Machine-learning estimates, not calculations

1. Nb₂Se(001) (C2/m) with a Ti₅Si₄(001) (P4₁2₁2) overlayer: ML-predicted r2SCAN+rVV10 work of separation per unit area 2.39 J/m^2
2. Sr(001) on top of MoN-terminated MoN(112̄0): ML-predicted r2SCAN+rVV10 (remark: this method has passed no lab check, and failed one on pairs that react) interface separation energy 1.79 J/m^2